Approximate values from a learned model for real and hypothetical materials (not first-principles results).

With ML-r²SCAN, we obtain for monoclinic AuNb3Ta6 (space group No. 11) a spectral width of the indefinite-permittivity range of 0.000 eV.